Machine-learning estimates, not calculations

compound  space group  system  method  result
c-silicon  -  Ga_{Si}–F_{Si}  ML-HSE  complex binding energy (> 0 is attractive) for neutral pair from neutral constituents 2.18 eV
HZO  #7  Y_{Hf}–S_{O}, an ordered alloy  surrogate HSE  complex binding energy (> 0 is attractive) for (S_{O}–Y_{Hf})⁷⁺ from S_{O}⁶⁺ + Y_{Hf}⁺ 1.38 eV
monoclinic zirconia  -  Vac_{Zr}–Mg_{Zr}  ML-HSE  complex binding energy (> 0 is attractive) for Fermi energy at the conduction band edge -1.08 eV
2H-WS2  P63/mmc  P on S's site next to interstitial K  surrogate HSE  complex binding energy (> 0 is attractive) for (P_{S}–Kᵢ)⁰ from P_{S}⁻ + Kᵢ⁺ 0.6 eV
anatase titanium dioxide  #141  Vac_{O}–As_{O}  ML-HSE  complex binding energy (> 0 is attractive) for neutral pair from neutral constituents 1.83 eV
HfSiO4  I41/amd  Y on Hf's site next to a vacancy of Si  ML-predicted HSE  complex binding energy (> 0 is attractive) for (Y_{Hf}–Vac_{Si})²⁻ from Y_{Hf}⁻ + Vac_{Si}⁻ 0.03 eV
zinc-blende gallium phosphide  #216  W_{Ga}–Al_{Ga}  ML-predicted HSE  complex binding energy (> 0 is attractive) for (Al_{Ga}–W_{Ga})²⁺ from Al_{Ga}⁰ + W_{Ga}²⁺ -0.05 eV
zincite (zinc oxide)  -  Niᵢ–Liᵢ  ML-HSE  complex binding energy (> 0 is attractive) for (Liᵢ–Niᵢ)²⁺ from Liᵢ⁺ + Niᵢ⁺ -0.41 eV